Predictions of a model fitted to DFT for materials that may not exist:

Tb4Se3 [R-3m], (01-18) face | ML-RPBE | ΔE_Cl (RPBE) -2.83 eV
Lu20Sr14.6B10.9O41.4N13.1 glass | ML-r²SCAN with HSE06's shift (remark: a learned potential made the glass; this method failed a lab check) | estimated E_Tauc 3.76 eV
amorphous ScNbO4 on Si | ML-r²SCAN with hybrid band edges (remark: a learned potential made the glass; this method failed a lab check) | conduction-edge offset (ScNbO4 relative to Si) 0.49 eV
InTi4As2S [P-6m2] | ML-r²SCAN | plasma frequency ωp 2.75 eV
Si-La-Mg-O glass (cation ratio Si:La:Mg = 73:23:4) | ML-r²SCAN (remark: a learned potential made the glass) | formation energy E_f -3.11 eV per atom
cubic Si (111) contacted by cubic TiN (100) | ML-r²SCAN+rVV10 with HSE06 band edges (remark: this method failed a lab check) | n-type Schottky barrier height 0.74 eV
MoHfZnN4 [P4/mcc] | ML-r²SCAN | estimated band gap Eg 0.46 eV
Sn2Pd3Ge [P21/c], (100) face | ML-r²SCAN | r²SCAN ΔE_ads(C) 4.27 eV
BeAlAsPo [R3m] | ML-HSE | optical dielectric constant 8.8
Hf4As2Au2O7 [C2/c] | ML-r²SCAN | estimated band gap Eg 0.10 eV
Al3Nb10B2As3 [P63/mcm] | ML-r²SCAN | formation enthalpy -0.62 eV per atom
interface of In0.5Ga0.5As0.25P0.75 with In0.5625Ga0.4375P (substrate: GaP(001)) | ML-HSE06+SOC (remark: this method failed a lab check) | conduction band step from In0.5Ga0.5As0.25P0.75 to In0.5625Ga0.4375P 0.03 eV
Pt4Au4Y3 [Immm], (121) face | an ML model of the study of adsorption in HSE06 (starting from r²SCAN's structures) | ΔE_ads(OH) at the HSE06 level -0.90 eV
MgAlPO4F2 [Pna21] | ML-r²SCAN | average electron effective mass 0.52 m_0
Al9Ga3Ti2 [Cmcm] | ML-r²SCAN | plasma frequency ωp 3.70 eV
monolayer ZrSe2 supported on PtTe2 | ML-r²SCAN+rVV10 | unrelaxed W_sep 0.28 J m⁻²